Estimated by a model fitted to DFT

{"formula": "bixbyite In2O3", "sg": "Ia-3", "case": "germanium dopant on an indium site paired with a sulfur dopant on an oxygen site", "xc": "surrogate HSE06", "remark": "shallow levels aren't counted", "transition level above valence band (+3/+1) [eV]": 1.32}
{"formula": "α-Al2O3", "sg": "R-3c", "case": "tantalum dopant on an aluminum site paired with a titanium dopant on an aluminum site", "xc": "ML-estimated HSE06", "binding energy (positive if they attract) (Ta_Al(+2) + Ti_Al(+1) → Ta_Al–Ti_Al(+3)) [eV]": -0.78}
{"formula": "wurtzite GaN", "sg": "P6_3mc", "case": "indium dopant on a gallium site paired with a vacant nitrogen site", "xc": "ML-HSE06", "binding energy (positive if they attract) (In_Ga(0) + v_N(+2) → In_Ga–v_N(+2)) [eV]": 0.39}
{"formula": "monoclinic HfO2", "sg": "P2_1/c", "case": "phosphorus dopant on an oxygen site paired with a vacant oxygen site", "xc": "ML-predicted HSE06", "binding energy (positive if they attract) (P_O(+3) + v_O(+2) → P_O–v_O(+5)) [eV]": -0.19}
{"formula": "alpha-quartz SiO2", "sg": "P3221", "case": "Cd on Si's site next to interstitial O", "xc": "ML-estimated HSE06", "binding energy (positive if they attract) (Fermi level at the conduction band's bottom) [eV]": -2.13}
{"formula": "MgO", "sg": "Fm-3m", "case": "Lu on Mg's site next to interstitial K", "xc": "estimated HSE06", "remark": "shallow levels aren't counted", "transition level above valence band (+2/+1) [eV]": 5.91}
{"formula": "4H-SiC", "case": "vacant carbon site paired with chromium in an interstitial position", "xc": "ML-predicted HSE06", "remark": "shallow levels aren't counted", "transition level above valence band (+3/+2) [eV]": 0.23}
{"formula": "hexagonal BN", "case": "copper in an interstitial position paired with oxygen in an interstitial position", "xc": "ML-HSE06", "binding energy (positive if they attract) (Cu_i(+1) + O_i(0) → Cu_i–O_i(+1)) [eV]": 1.3}
{"formula": "monoclinic Ga2O3", "case": "copper dopant on a gallium site paired with a titanium dopant on a gallium site", "xc": "ML-HSE06", "remark": "shallow levels aren't counted", "transition level above valence band (0/-1) [eV]": 2.37}
{"formula": "Cu2O", "sg": "Pn-3m", "case": "Pd migration by the interstitial mechanism, cuprite, charge +2", "xc": "ML-estimated r²SCAN", "migration barrier [eV]": 0.95}
{"formula": "LaAlO3", "sg": "R-3c", "case": "Ca migration by the interstitial mechanism, rhombohedral, charge +2", "xc": "ML-predicted r²SCAN", "migration barrier [eV]": 1.61}
{"formula": "2H-MoS2", "sg": "P6_3/mmc", "case": "rhenium dopant on a molybdenum site paired with a tantalum dopant on a molybdenum site", "xc": "surrogate HSE06", "remark": "shallow levels aren't counted", "transition level above valence band (0/-1) [eV]": 1.42}
{"formula": "Si", "sg": "Fd-3m", "case": "vacancy-mediated manganese diffusion on the silicon sublattice, diamond-cubic, +1 charge state", "xc": "ML-estimated r²SCAN", "migration barrier [eV]": 1.46}
{"formula": "zircon (ZrSiO4)", "case": "germanium dopant on a zirconium site paired with a strontium dopant on a zirconium site", "xc": "estimated HSE06", "binding energy (positive if they attract) (Ge_Zr(0) + Sr_Zr(-2) → Ge_Zr–Sr_Zr(-2)) [eV]": 0.38}
{"formula": "rutile GeO2", "case": "fluorine dopant on an oxygen site paired with potassium in an interstitial position", "xc": "estimated HSE06", "binding energy (positive if they attract) (Fermi level at the conduction band's bottom) [eV]": -0.07}
{"formula": "monoclinic ZrO2", "sg": "P21/c", "case": "vacancy of O next to interstitial Cu", "xc": "ML-estimated HSE06", "remark": "shallow levels aren't counted", "transition level above valence band (0/-1) [eV]": 4.79}
{"formula": "titanium oxide TiO2", "sg": "I4_1/amd", "case": "tantalum interstitial migration, anatase, +5 charge state", "xc": "ML-estimated r²SCAN", "migration barrier [eV]": 2.15}
{"formula": "Y3Al5O12", "sg": "Ia-3d", "case": "Sn migration by the interstitial mechanism, garnet, charge 0", "xc": "surrogate r²SCAN", "migration barrier [eV]": 0.66}
{"formula": "InP", "sg": "F-43m", "case": "Se migration by the vacancy mechanism, zinc-blende, on P's site, paired with a vacancy of P, charge -2", "xc": "ML-predicted r²SCAN", "migration barrier [eV]": 2.41}
{"formula": "aluminum nitride AlN", "sg": "P6_3mc", "case": "vacancy-mediated arsenic diffusion on the nitrogen sublattice, wurtzite, -1 charge state", "xc": "surrogate r²SCAN", "migration barrier [eV]": 4.78}
{"formula": "indium gallium zinc oxide InGaZnO4", "sg": "P2/m", "case": "tungsten interstitial migration, ordered crystalline, +3 charge state", "xc": "ML-r²SCAN", "migration barrier [eV]": 1.24}
{"formula": "zinc telluride ZnTe", "sg": "F-43m", "case": "lanthanum dopant on a zinc site paired with a niobium dopant on a zinc site", "xc": "estimated HSE06", "remark": "shallow levels aren't counted", "transition level below conduction band (+1/0) [eV]": 0.72}
{"formula": "AlAs", "sg": "F-43m", "case": "Nb migration by the vacancy mechanism, zinc-blende, on Al's site, paired with a vacancy of Al, charge -2", "xc": "ML-HSE06", "migration barrier [eV]": 2.22}
{"formula": "Sc2O3", "sg": "Ia-3", "case": "Bi migration by the interstitial mechanism, bixbyite, charge +1", "xc": "estimated HSE06", "migration barrier [eV]": 1.46}